Estimated by a model fitted to DFT

Crystal & Theory & Remark & Work of interfacial separation [J/m2] \\
\hline
P6/mmm aluminum diboride (10-11) on a Fm-3m titanium carbide (100) substrate & estimated r²SCAN+rVV10 & - & 2.46 \\
P6_3/mmc dysprosium(0001) on a Pnma nickel monosilicide (111) substrate & estimated r²SCAN+rVV10 & - & 3.78 \\
F-43m cadmium sulfide (110) on a Pm-3m cesium auride (100) substrate & estimated r²SCAN+rVV10 & - & 0.73 \\
P63/mmc Os(0001) on Pnma CoB(110) & estimated r²SCAN+rVV10 & - & 4.78 \\
I-42d CaGeN2(100) on an I4/mmm barium peroxide (110) substrate & estimated r²SCAN+rVV10 & - & 1.19 \\
Fm-3m platinum(110) on a Fd-3m carbon(111) substrate & estimated r²SCAN+rVV10 & this method failed a lab check: work of separation & 4.89 \\
P6_3/mmc beryllium(0001) on a R-3m CaGa2As2(10-14) substrate & estimated r²SCAN+rVV10 & this method failed a lab check: work of separation & 1.13 \\
I4/mmm K2HgO2(001) on a Fd-3m silicon(111) substrate & estimated r²SCAN+rVV10 & - & 0.44 \\
Cmc2_1 strontium pyroniobate (010) on a Fd-3m magnesium aluminate (110) substrate & estimated r²SCAN+rVV10 & - & 1.23 \\
F-43m zinc selenide (111)B on a F-43m gallium arsenide (111)A substrate & estimated r²SCAN+rVV10 & - & 1.7 \\
P6_3/mcm Sc5Si3(0001) on a P-3m1 SrZn2P2(0001) substrate & estimated r²SCAN+rVV10 & this method failed a lab check: work of separation & 1.98 \\
F-43m YNiBi(100) on a P4_2/mnm tin dioxide (110) substrate & estimated r²SCAN+rVV10 & - & 1.92 \\